About these data: all values are estimated by a machine-learned model of the named method and are neither calculated nor measured. Some random noise has been added.

Within the surrogate r2SCAN approximation, the segregation energy (final minus initial energy as the dopant leaves the semiconductor interior for the best interface site) for N on a host lattice site at the interface of Si(110) with an overlayer of SrGe (remark: an idealized interface) takes the value -2.9 eV.
Next is the In-on-Ge substitution at the buried interface of ZrSi-covered Ge(111) (remark: an idealized interface), where surrogate r2SCAN puts the interface segregation energy (referenced to the dopant inside the semiconductor, negative if the best interface site attracts it) at -1.1 eV.
With exchange and correlation described by surrogate r2SCAN, the segregation energy (dopant energy at the best interface site minus that inside the semiconductor) for the C49-TiSi2/SiGe(001) interface with the Mo_i defect (remark: an idealized interface) is -2.7 eV.
In the surrogate r2SCAN description of a substitutional C atom at the boundary between Si(110) and a film of Zr5Ge3 (Mn5Si3 type) (remark: an idealized interface), the dopant segregation energy is -1.34 eV.
The table lists the surrogate r2SCAN dopant segregation energy for an interstitial Na atom at the SiGe(110) face beneath a layer of Ir (remark: an idealized interface) as about -1.4 eV.
The surrogate r2SCAN value of the dopant segregation energy (best interface site relative to the semiconductor interior, negative if the interface is preferred) for a single Au interstitial at the buried interface of YIn3-covered Si(001) (remark: an idealized interface) is about -4.0 eV.
The surrogate r2SCAN data give the bulk-to-interface transfer energy (dopant energy at the best interface site minus that in the semiconductor) for an interface between VIr3 and SiGe(110) containing one S atom in an interstitial position (remark: an idealized interface) as -2.2 eV.
Within surrogate r2SCAN, the interface segregation energy for a single S atom replacing Si in the interfacial region of amorphous Hf0.9Si0.1O1.45N0.36/SiGe(001) (remark: an idealized interface; a learned potential made the glass) comes to -1.3 eV.
The surrogate r2SCAN data give the dopant segregation energy (best interface site relative to the semiconductor interior, negative if the interface is preferred) for substitutional Bi on the Si site at the interface of SiGe(001) with an overlayer of IrSi (remark: an idealized interface) as about -1.20 eV.
The segregation energy (final minus initial energy as the dopant leaves the semiconductor interior for the best interface site) for the S_i defect at the interface of Si(110) with an overlayer of Ti3Ir (remark: an idealized interface), according to surrogate r2SCAN, is -2.6 eV.
Our surrogate r2SCAN estimate of the best-site segregation energy for the Hf4CuSi4 (relaxed from COD 7213544)/Si(001) interface with As at a site normally held by Si (remark: an idealized interface) is about -1.0 eV.
Surrogate r2SCAN predicts the dopant segregation energy (best interface site relative to the semiconductor interior, negative if the interface is preferred) for an extra vanadium atom between lattice sites where Rh meets Si(001) (remark: an idealized interface) to be -2.39 eV.
In the case of Te on the Si sublattice at the Al/Si(111) interface (remark: an idealized interface), the segregation energy (minimum dopant energy over interface sites minus its energy within the semiconductor) from surrogate r2SCAN is -1.6 eV.
Surrogate r2SCAN segregation energy for Se substituting for Ge at the boundary between Ge(111) and a film of Y (remark: an idealized interface): about -3.9 eV.
Q: What is the surrogate r2SCAN energy of segregation (dopant at the optimal interface site minus dopant in the semiconductor) for an extra Ti atom between lattice sites where Rh2Sb (relaxed from COD 7222905) meets Si(110) (remark: an idealized interface)? A: -2.6 eV.
Our surrogate r2SCAN estimate of the interfacial segregation energy for H at an interstitial site at the amorphous Zn0.7Zr0.3O1.3/Si(001) interface (remark: an idealized interface; a learned potential made the glass) is -0.7 eV.
With surrogate r2SCAN, the segregation energy (minimum dopant energy over interface sites minus its energy within the semiconductor) for one Sn atom in place of a host Si atom at an interface site in the amorphous HfO2/Si3Ge(001) stack (remark: an idealized interface; a learned potential made the glass) is 0.1 eV.
